Task: estimate the ML-r2SCAN+rVV10 result for amorphous Li-doped Al2O3 (22 cation % Li) (remark: a learned potential made the glass).
Answer: Young's modulus 133 GPa

Task: estimate the ML-r2SCAN+rVV10 result for amorphous Lu95Te5 oxide (remark: a learned potential made the glass).
Answer: Young's modulus 115 GPa